Machine-learning estimates, not calculations

monoclinic hafnium oxide, Ba substitutional on Hf adjacent to a Ni interstitial defect by ML-estimated DFT-HSE06 -> binding energy of the complex ((Ba_Hf-Ni_i)^1+ formed from Ba_Hf^1- + Ni_i^2+, positive = bound) 1.49 eV